# Estimates from a network trained on simulations for real and hypothetical materials (not first-principles results)

When a-Al2O3–ZrO2–HfO2 (31.6 mol% Al2O3, 60.5 mol% ZrO2, 7.9 mol% HfO2) is calculated with ML-r2SCAN with HSE06's shift (remark: a learned potential made the glass; this method failed a lab check), the estimated Tauc gap is 5.38 eV.
When amorphous Si68Ge26La6 oxide is calculated with ML-r2SCAN with HSE06's shift (remark: a learned potential made the glass; this method failed a lab check), the estimated Tauc gap is 6.00 eV.